Estimates for ideal, clean interfaces

Crystal; Theory; Remark; Result
P6̄2m TaN(101̄0)/Pm3̄m MgPd(111) junction; ML-r²SCAN+rVV10; -; work of interfacial separation 3.32 J/m^2
P6₃/mmc NbSe₂(0001)/Pm3̄m RbMnF₃(100) junction; ML-r²SCAN+rVV10; this method failed a lab check: work of separation; work of interfacial separation 0.39 J/m^2
P6₃/mmc Ti₂GaN(0001)/P4/mmm Ba₂Nb₅O₉(001) junction; ML-r²SCAN+rVV10; -; work of interfacial separation 2.48 J/m^2
Fd3̄m LuIr₂(100)/Pm3̄m PrHg(110) junction; ML-r²SCAN+rVV10; -; work of interfacial separation 3.15 J/m^2
Im3̄m Na(110)/I4/mmm Ca₄Sb₂O(001) junction; ML-r²SCAN+rVV10; this method failed a lab check: work of separation; work of interfacial separation 0.43 J/m^2
Cmcm Pd3S(001) on P-6m2 MoP(10-10); ML-r²SCAN+rVV10; -; work of interfacial separation 2.47 J/m^2
P63/mmc Tm(0001) on Fm-3m NbC(100); ML-r²SCAN+rVV10; -; work of interfacial separation 3.04 J/m^2
Ccce AuSn4(010) on Immm Nb3B4(001); ML-r²SCAN+rVV10; -; work of interfacial separation 2.61 J/m^2
I4₁md TaAs(001)/R3̄ BaSnF₆(112̄0) junction; ML-r²SCAN+rVV10; this method failed a lab check: work of separation; work of interfacial separation 0.17 J/m^2
I4/mmm Gd₂BiO₂(103)/I4₁/amd Sn(110) junction; ML-r²SCAN+rVV10; -; work of interfacial separation 0.75 J/m^2
Al(111)/BaSO₄(100); ML-r²SCAN+rVV10; this method failed a lab check: a work of adhesion's change between two substrates; work of separation (WoS) 0.62 J/m^2
I4/mmm Rb₂HgO₂(001)/F4̄3m InP(100) junction; ML-r²SCAN+rVV10; -; work of interfacial separation 0.78 J/m^2
NiAl(110)/NaF(001); ML-r²SCAN+rVV10; this method failed a lab check: a work of adhesion's change between two substrates; work of separation (WoS) 0.45 J/m^2
Pnma Ru₂Si(001)/P3̄m1 ZrS₂(0001) junction; ML-r²SCAN+rVV10; this method failed a lab check: work of separation; work of interfacial separation 1.27 J/m^2
Fd3̄m LaRh₂(100)/P4̄m2 AlInP₂(112) [zincblende (110)] junction; ML-r²SCAN+rVV10; this method failed a lab check: work of separation; work of interfacial separation 2.47 J/m^2
Cmcm ScGe2(010) on Fm-3m Co2MnSi(211); ML-r²SCAN+rVV10; -; work of interfacial separation 3.39 J/m^2